Estimated by a model fitted to DFT

crystal	case	functional	binding energy (positive if they attract) (v_N(0) + Ni_i(0) → v_N–Ni_i(0)) [eV]
alpha-GaN	vacancy on the N site paired with a Ni interstitial	estimated HSE06	1.54